La2BeSe4 (Fd-3m, cubic); ML-r2SCAN+rVV10; vibrational free energy (100 K) 21.7 meV/atom
TaSeI (P4/nmm, tetragonal); ML-r2SCAN+rVV10; vibrational free energy (100 K) 19.5 meV/atom
Mn3Rh2 (P4/mmm, tetragonal); ML-DFT-r2SCAN; vibrational free energy (100 K) 30.6 meV/atom
Cd2MgO3 (Imm2, orthorhombic); ML-DFT-r2SCAN; vibrational free energy (100 K) 53.0 meV/atom
vanadyl arsenate (P-1, triclinic); ML-DFT-r2SCAN; vibrational free energy (100 K) 80.2 meV/atom
SrScSiN3 (P21); ML-DFT-r2SCAN; vibrational free energy (100 K) 77.1 meV/atom
BaYGe3 (I4mm); ML-DFT-r2SCAN; vibrational free energy (100 K) 15.8 meV/atom
cadmium(II) telluride (P63mc, hexagonal); ML-r2SCAN+rVV10; vibrational free energy (100 K) 7.4 meV/atom
GdCoO3 (Pnma); ML-r2SCAN+U; vibrational free energy (100 K) 65.9 meV/atom
CsBa(N3)3 (C2/c, monoclinic); ML-DFT-r2SCAN; vibrational free energy (100 K) 92.8 meV/atom
SrCaCo4O8 (P21, monoclinic); ML-r2SCAN+U; vibrational free energy (100 K) 61.7 meV/atom
CsSr(Sb3)3 (C2/c); ML-DFT-r2SCAN; vibrational free energy (100 K) 5.6 meV/atom
Mg3ZnSeN2 (P2/m, monoclinic); ML-r2SCAN+rVV10; vibrational free energy (100 K) 55.1 meV/atom
Re5Pb4 (Pnma, orthorhombic); ML-DFT-r2SCAN; vibrational free energy (100 K) 13.1 meV/atom
Mn(Si2H5)2(SO4)2 (P-1, triclinic); ML-r2SCAN+U+rVV10; vibrational free energy (100 K) 159.9 meV/atom
MnZrSnO6 (P42nm, tetragonal); ML-r2SCAN+U; vibrational free energy (100 K) 70.9 meV/atom
Cs2K15RbF18 (Cm); ML-DFT-r2SCAN; vibrational free energy (100 K) 24.5 meV/atom
LiTl2FeSe4 (Cm, monoclinic); ML-r2SCAN+rVV10; vibrational free energy (100 K) 15.9 meV/atom
ZrGeSeO3 (Cmc21, orthorhombic); ML-r2SCAN+rVV10; vibrational free energy (100 K) 58.8 meV/atom
Ca2BSbSe5 (Cmc21); ML-r2SCAN+rVV10; vibrational free energy (100 K) 27.4 meV/atom
LiAl2V3O8 (R-3m); ML-DFT-r2SCAN; vibrational free energy (100 K) 79.9 meV/atom
Sc3Mn4AlO12 (Cmmm, orthorhombic); ML-r2SCAN+U; vibrational free energy (100 K) 70.1 meV/atom
LiI3O8 (P-4, tetragonal); ML-DFT-r2SCAN; vibrational free energy (100 K) 61.4 meV/atom
Zn2OF2 (P42/nmc); ML-DFT-r2SCAN; vibrational free energy (100 K) 48.9 meV/atom
Au2(H3PO4)(SeO4) (Pc, monoclinic); ML-DFT-r2SCAN; vibrational free energy (100 K) 119.9 meV/atom
Rb3AgPd4Rh4Se16 (P1); ML-DFT-r2SCAN; vibrational free energy (100 K) 20.9 meV/atom
BeMo3Te4S4 (P6/mmm); ML-r2SCAN+rVV10; vibrational free energy (100 K) 40.1 meV/atom
CaPt (Cmcm); ML-DFT-r2SCAN; vibrational free energy (100 K) 15.4 meV/atom
Na2Sb2S6 (P21/m); ML-DFT-r2SCAN; vibrational free energy (100 K) 27.5 meV/atom
Mg3CdSe4 (P-1); ML-r2SCAN+rVV10; vibrational free energy (100 K) 26.0 meV/atom
Sc3Ni6Ge2 (Im-3m, cubic); ML-DFT-r2SCAN; vibrational free energy (100 K) 31.9 meV/atom
SrHfV2O8 (P-3); ML-DFT-r2SCAN; vibrational free energy (100 K) 66.5 meV/atom